Estimates, from a fitted model

# room-temperature ML-estimated lattice constant a for hexagonal EuAg6Au3C6N6O3 (space group P6_3/mcm, hexagonal)
value = '8.97 ångströms'

# room-temperature ML-estimated lattice constant a for PrMn6Sn6 (space group P6/mmm)
value = '5.926 ångströms'